Surrogate-model predictions for possibly hypothetical materials

Crystal	Symmetry	Theory	Elastic constant (C66) [GPa]
TaNbPdP	P2$_1$/m	ML-r2SCAN meta-GGA	109
CuScTeO$_6$	P4$_2$nm	ML-r²SCAN+U and HSE06	177
C12H11NO3S2	P-1	ML-r²SCAN+rVV10	7
NbLu	Cmme	ML-r2SCAN meta-GGA	34
ScPd$_2$NbC$_4$	P2/m	ML-r2SCAN meta-GGA	113
Y$_4$SnNSe$_2$	P2/m	ML-r²SCAN+rVV10	54
YGaO$_2$S	P4mm	ML-r2SCAN meta-GGA	101
Ga$_5$Bi$_3$	I4/mcm	ML-r²SCAN+rVV10	11
LaHoOTe$_2$	C2/m	ML-r2SCAN meta-GGA	30
Sc2PtNi	P4/mmm	ML-r2SCAN meta-GGA	53
SrCu$_2$(SO$_4$)$_2$(OH)$_2$	C2/m	ML-r2SCAN meta-GGA	29
NbSiAs	P4/nmm	ML-r2SCAN meta-GGA	141